Values estimated by a neural network for real and hypothetical materials.

calcium hafnate/La0.5Y0.5Al0.25Lu0.75O3 heterojunction on a (001) BiGa0.75Sc0.25O3 substrate by an ML model of a dielectric-dependent hybrid + SOC (remark: this method failed a lab check) => electron barrier from the first layer into the second 0.6 eV
CaZnRuO6 [P312] by ML-r2SCAN+U and HSE06 => electronic permittivity 6.9